Properties predicted by machine learning for known or invented materials (not calculations):

formula	space group	system	method	remark	result
YNi–BeTe(001) interface	-	-	ML-r²SCAN	-	interfacial energy -0.75 J m⁻²
In$_x$Al$_{1-x}$P (x = 0.375)–Si$_{0.625}$Ge$_{0.34375}$Sn$_{0.03125}$ heterointerface on a (001) In$_{0.5625}$Al$_{0.4375}$P substrate	-	-	ML-HSE06+SOC	this method failed a lab check	ΔE$_v$ (In$_{0.375}$Al$_{0.625}$P relative to Si$_{0.625}$Ge$_{0.34375}$Sn$_{0.03125}$) -0.89 eV
YGa–GaSb(110) interface	-	-	ML-r²SCAN	-	interfacial energy -0.07 J m⁻²
BaPt2Si	Pnma	(201) surface	ML-r²SCAN	-	specific surface energy 0.77 J m⁻²
CdSe0.125Te0.875/Hg0.375Cd0.625S0.25Te0.75 on CdTe(001)	-	-	ML-HSE06+SOC	this method failed a lab check	ΔE$_v$ (CdSe$_{0.125}$Te$_{0.875}$ relative to Hg$_{0.375}$Cd$_{0.625}$S$_{0.25}$Te$_{0.75}$) -0.15 eV
AgNpH$_2$Cl$_8$	P$\bar{1}$	-	ML-HSE06	-	predicted energy band gap 1.59 eV
AlAs–AlAs$_{1-x}$Sb$_x$ (x = 0.1875) heterointerface on a (110) In$_{0.297}$Ga$_{0.703}$As substrate	-	-	ML-HSE06+SOC	this method failed a lab check	ΔE$_v$ (AlAs relative to AlAs$_{0.8125}$Sb$_{0.1875}$) -0.24 eV
Sr$_3$MgPdO$_6$	R$\bar{3}$c	-	ML-r²SCAN	-	CBM effective mass 7.7 m_e